Machine-learning estimates, not calculations

We ran estimated r2SCAN on Hf$_{i}$ migration in bixbyite Sc$_{2}$O$_{3}$ [Ia$\bar{3}$] (q = +4) and found that its migration barrier is 2.26 eV.
We ran surrogate HSE06 on interstitial Be next to interstitial N in 4H-SiC [P63mc] and found that its complex binding energy (positive if bound) for Be$_{i}$[0] + N$_{i}$[-1] → (Be$_{i}$-N$_{i}$)[-1] is 1.54 eV.
When a pair made of a nickel-for-boron substitution and a titanium-for-boron substitution (Ni$_{B}$–Ti$_{B}$) in h-BN is calculated with ML-predicted HSE06, the complex binding energy (positive if bound) for Ni$_{B}$[0] + Ti$_{B}$[+1] → (Ni$_{B}$-Ti$_{B}$)[+1] is 0.58 eV.
When a vacancy of Ge next to interstitial N in diamond-cubic Ge [Fd-3m] is calculated with surrogate HSE06 (remark: shallow levels aren't counted), the ε(+1/0) − E$_{v}$ is 0.04 eV.
We ran estimated HSE06 on F on O's site next to Li on In's site in bixbyite In2O3 [Ia-3] and found that its complex binding energy (positive if bound) for neutral pair from neutral constituents is 2.63 eV.
When Ga on As's site next to interstitial Ni in zinc-blende GaAs [F-43m] is calculated with ML-predicted HSE06, the complex binding energy (positive if bound) for Ga$_{As}$[0] + Ni$_{i}$[+1] → (Ga$_{As}$-Ni$_{i}$)[+1] is 0.94 eV.
When B$_{i}$ migration in monoclinic HfO$_{2}$ [P2$_{1}$/c] (q = -1) is calculated with ML-predicted r2SCAN, the migration barrier is 1.76 eV.
We ran surrogate r2SCAN on N$_{i}$ migration in wurtzite ZnO [P6$_{3}$mc] (q = -1) and found that its migration barrier is 1.54 eV.
When an aluminum divacancy (Vac$_{Al}$–Vac$_{Al}$) in corundum (Al$_{2}$O$_{3}$) is calculated with ML-predicted HSE06, the complex binding energy (positive if bound) for Vac$_{Al}$[-1] + Vac$_{Al}$[-1] → (Vac$_{Al}$-Vac$_{Al}$)[-2] is 1.07 eV.
We ran ML-estimated HSE06 on Ni on Si's site next to Sn on Si's site in HfSiO4 [I41/amd] (remark: shallow levels aren't counted) and found that its E$_{c}$ − ε(-1/-2) is 4.22 eV.
When F on O's site next to interstitial Li in α-quartz SiO2 [P3221] is calculated with estimated HSE06 (remark: shallow levels aren't counted), the ε(0/-2) − E$_{v}$ is 7.66 eV.
When Br migration by the interstitial mechanism in CdTe [F-43m] (zinc-blende, charge -1) is calculated with ML-predicted r2SCAN, the migration barrier is 0.81 eV.